Estimated by a model fitted to DFT

{"compound": "tetragonal NbRu(101) on top of tetragonal Si3Ge(112) [diamond structure (110)]", "method": "ML-r2SCAN+rVV10", "remark": "this method failed a lab check: work of separation", "work of separation [J/m²]": 3.89}
{"compound": "Pm-3m HoMg(110) on Cmcm ZrSi2(001)", "method": "ML-r2SCAN+rVV10", "work of separation [J/m²]": 2.55}